Estimated by a model fitted to DFT

C in place of one Zn atom next to Ti at a Zn site in wurtzite ZnO (P63mc) was studied in ML-predicted HSE06, where its equilibrium binding energy at mid-gap equals -1.03 eV.
Within ML-HSE06, one W atom in place of a host Hf atom and Sc occupying one Hf site on neighbouring sites in polar orthorhombic HfO2 is found to have a binding energy (positive if they attract) (Fermi level at the host's own trapped hole's level) of -0.02 eV.
Within ML-HSE06, a pair made of a cadmium-for-beryllium substitution and vanadium at an interstitial site in wurtzite beryllia is found to have a complex binding energy for neutral defects (positive = bound) of 1.12 eV.
Within estimated HSE06, F on As's site next to N on As's site in zinc-blende GaAs is found to have a complex binding energy, F_As(+1) + N_As(0) → F_As–N_As(+1) of 0.42 eV.
Within ML-predicted HSE06, In on Ga's site next to Li on Ga's site in β-Ga2O3 is found to have a pair binding energy at total charge 0 of 0.08 eV.
Within surrogate HSE06, N occupying one O site next to interstitial F in rutile GeO2 is found to have a pair binding energy for a Fermi level at the conduction band's bottom of -0.24 eV.
Within ML-estimated HSE06, the Mo_Sc-N_i pair in bixbyite Sc2O3 is found to have a binding energy at E_F = mid-gap of 1.12 eV.
Sc at a Zn site paired with an extra, interstitial Fe atom in crystalline InGaZnO4, with Ga and Zn ordered in rows was studied in ML-predicted HSE06, where its pair binding energy at total charge +4 equals -1.12 eV.
One Se atom in place of a host Si atom as a nearest neighbour of the F-on-C substitution in 3C-SiC (F-43m) was studied in surrogate HSE06, where its fixed-charge binding energy for F_C(+1) + Se_Si(+1) + 2 e⁻ → F_C–Se_Si(0) equals 2.34 eV.
Within estimated HSE06, a single Co interstitial directly beside Pd at a site normally held by Si in silicon is found to have a binding energy for E_F pinned at the conduction band's bottom of 1.17 eV.
Hf on Al's site next to Se on N's site in 2H-AlN was studied in ML-estimated HSE06, where its equilibrium binding energy at the conduction band's bottom equals 1.28 eV.
Within estimated HSE06, the Be-on-In substitution immediately neighbouring the Na_In substitutional defect in zinc-blende InP (F-43m) is found to have an energy lowering upon pairing, Be_In(-1) + Na_In(-2) → Be_In–Na_In(-3) of -0.44 eV.
A nearest-neighbor pair of molybdenum replacing a copper atom and carbon replacing a copper atom in Cu2O (Pn-3m) was studied in ML-estimated HSE06, where its binding energy (attraction positive) for C_Cu(0) + Mo_Cu(+1) → C_Cu–Mo_Cu(+1) equals 0.36 eV.
Within estimated HSE06, Ti at a site normally held by Y with a single Ca atom replacing Y as its nearest neighbour in cubic Y2O3 (Ia-3) is found to have a binding energy of the complex formed via Ca_Y(0) + Ti_Y(+1) → Ca_Y–Ti_Y(+1) of 0.44 eV.
Within surrogate HSE06, Mn replacing a C atom next to interstitial H in diamond is found to have an association energy for Mn_C(0) + H_i(0) → Mn_C–H_i(0) of 2.15 eV.
Mg on Sn's site next to Mg on Sn's site in cassiterite (SnO2) was studied in ML-HSE06, where its complex binding energy for total charge -2 equals 0.88 eV.